Surrogate-model predictions

Pm-3m NbIr3(110) on Fd-3m LiZn(111) by ML-predicted r²SCAN+rVV10 => work of separation W_sep 3.9 J m-2
Ti₂N(110) on SrMg₂N₂(0001) by ML-predicted r²SCAN+rVV10 (remark: this method failed a lab check: work of separation) => work of separation W_sep 2.7 J m-2
AgMg(110)–MoSi-terminated Mo₃Si(001) interface by ML-predicted r²SCAN+rVV10 (remark: this method has passed no lab check, and failed one on pairs that react) => work of separation W_sep 2.5 J m-2
LaCu₂(101̄1) on Cu₆Sn₅(001) by ML-predicted r²SCAN+rVV10 => work of separation W_sep 2.2 J m-2
P21/c MoO2(10-1) on Cmcm Hf3AlN(001) by ML-predicted r²SCAN+rVV10 => work of separation W_sep 2.8 J m-2
YZn(111) on Co₂MnSn(111) by ML-predicted r²SCAN+rVV10 => work of separation W_sep 3.7 J m-2
Ag(111)–C-terminated W₂C(110) interface by ML-predicted r²SCAN+rVV10 (remark: this method has passed no lab check, and failed one on pairs that react) => work of separation W_sep 2.1 J m-2
Sr(0001) on CoAl(110) by ML-predicted r²SCAN+rVV10 => work of separation W_sep 2.1 J m-2
Co(0001)–Ta₂C(0001) interface by ML-predicted r²SCAN+rVV10 (remark: this method has passed no lab check, and failed one on pairs that react) => work of separation W_sep 5.6 J m-2
Pm-3m CoGa(110) on I-42d CuAlTe2(110) by ML-predicted r²SCAN+rVV10 (remark: this method failed a lab check: work of separation) => work of separation W_sep 1.2 J m-2
Ti₅Si₄(100) on BiPO₄(0001) by ML-predicted r²SCAN+rVV10 (remark: this method failed a lab check: work of separation) => work of separation W_sep 2.5 J m-2
Fm-3m LaH2(111) on R-3m CdCN2(01-12) by ML-predicted r²SCAN+rVV10 (remark: this method failed a lab check: work of separation) => work of separation W_sep 1.2 J m-2
Ag(100) on Ti₅Si₄(001) by ML-predicted r²SCAN+rVV10 => work of separation W_sep 2.5 J m-2
Nb₃B₄(001) on SnO₂(100) by ML-predicted r²SCAN+rVV10 (remark: this method failed a lab check: work of separation) => work of separation W_sep 3.7 J m-2
NdCd(110) on LiB₃O₅(100) by ML-predicted r²SCAN+rVV10 (remark: this method failed a lab check: work of separation) => work of separation W_sep 1 J m-2
I4/mcm TiSb2(101) on Fd-3m Ag2MoO4(110) by ML-predicted r²SCAN+rVV10 (remark: this method failed a lab check: work of separation) => work of separation W_sep 1.6 J m-2
Pm-3m YbHg(100) on Pnma HfSi(110) by ML-predicted r²SCAN+rVV10 => work of separation W_sep 1.9 J m-2
Bi(0001)–α-silicon nitride-type Si₃N₄(101̄0) interface by ML-predicted r²SCAN+rVV10 (remark: this method failed its lab check) => work of separation W_sep 0.7 J m-2
I-42d CuAlS2(101) on Fm-3m TbN(100) by ML-predicted r²SCAN+rVV10 => work of separation W_sep 0.9 J m-2
Ni₃Sn₄(100) on VB₂(101̄1) by ML-predicted r²SCAN+rVV10 => work of separation W_sep 3.1 J m-2
MoSe₂(0001) on BiInO₃(100) by ML-predicted r²SCAN+rVV10 => work of separation W_sep 0.4 J m-2
Pt₂B(0001) on Ba₂ZrO₄(001) by ML-predicted r²SCAN+rVV10 (remark: this method failed a lab check: work of separation) => work of separation W_sep 1 J m-2
V₂AlC(101̄0) on ScPt(110) by ML-predicted r²SCAN+rVV10 => work of separation W_sep 2.2 J m-2
Na(110) on LuNiSb(110) by ML-predicted r²SCAN+rVV10 (remark: this method failed a lab check: work of separation) => work of separation W_sep 1 J m-2
Pb(111) on Mo₃Ga(111) by ML-predicted r²SCAN+rVV10 => work of separation W_sep 2.7 J m-2
P63/mmc Sr(10-11) on P63/mmc AuSn(10-10) by ML-predicted r²SCAN+rVV10 => work of separation W_sep 2.1 J m-2
Cr₃C₂(001) on CeO₂(111) by ML-predicted r²SCAN+rVV10 (remark: this method failed a lab check: work of separation) => work of separation W_sep 2.8 J m-2
LiOH(001) on MgTe₂(100) by ML-predicted r²SCAN+rVV10 => work of separation W_sep 0.2 J m-2
Fm-3m Ni(110) on Fm-3m YH2(111) by ML-predicted r²SCAN+rVV10 => work of separation W_sep 2.8 J m-2
KDyS₂(0001) on RbLuSe₂(112̄0) by ML-predicted r²SCAN+rVV10 => work of separation W_sep 0.4 J m-2
KZnF₃(100) on Sm₂O₂Se(011̄1) by ML-predicted r²SCAN+rVV10 => work of separation W_sep 1 J m-2
Mo(111) on ZrNi₃(0001) by ML-predicted r²SCAN+rVV10 => work of separation W_sep 3.9 J m-2